Estimates from a network trained on simulations:

compound, space group, method, permittivity at 633 nm (ε1)
In2IrPt4, C2/m, ML-r2SCAN meta-GGA, -5.4
Ga8In3O3, Immm, ML-r2SCAN meta-GGA, -17.4